Surrogate-model predictions

ML-r2SCAN+rVV10 predicts that the TaB (101)–Pb (111) interface (remark: this method has passed no lab check, and failed one on pairs that react) has a work of separation of 1.96 J/m².
ML-r2SCAN+rVV10 predicts that orthorhombic V$_{3}$B$_{4}$ (112)/hexagonal AuSn (10-11) has a work of separation of 2.29 J/m².
ML-r2SCAN+rVV10 gives P4/mbm Mo3B2(110) on P4/mbm Nb3B2(110) a work of separation of 7.46 J/m².
ML-r2SCAN+rVV10 gives monoclinic CoGe (100)/c-BN (100) (remark: this method failed a lab check: work of separation) a work of separation of 2.74 J/m².
ML-r2SCAN+rVV10 gives cubic Cs$_{2}$GeF$_{6}$ (111)/rhombohedral MoS$_{2}$ (0001) a work of separation of 0.19 J/m².
ML-r2SCAN+rVV10 gives hexagonal Hf (10-10)/hexagonal WC (10-11) a work of separation of 4.59 J/m².
ML-r2SCAN+rVV10 predicts that tetragonal MnIr (110)/cubic K$_{2}$O (110) (remark: this method failed a lab check: work of separation) has a work of separation of 1.59 J/m².
ML-r2SCAN+rVV10 gives tetragonal TiGa$_{3}$ (101)/rhombohedral SbI$_{3}$ (0001) (remark: this method failed a lab check: work of separation) a work of separation of 0.76 J/m².
ML-r2SCAN+rVV10 gives the NaF (110)–Rh (001) interface (remark: this method failed a lab check: a work of adhesion's change between two substrates) a work of separation of 0.74 J/m².
ML-r2SCAN+rVV10 predicts that L12 ScRh$_{3}$ (100)/monoclinic ZnAs$_{2}$ (100) (remark: this method failed a lab check: work of separation) has a work of separation of 2.74 J/m².
ML-r2SCAN+rVV10 gives cubic YPt$_{3}$ (111)/orthorhombic Ru$_{5}$Si$_{3}$ (100) a work of separation of 3.98 J/m².
ML-r2SCAN+rVV10 predicts that F-43m BAs(111)B on P42/m La2Pd2O5(100) has a work of separation of 1.84 J/m².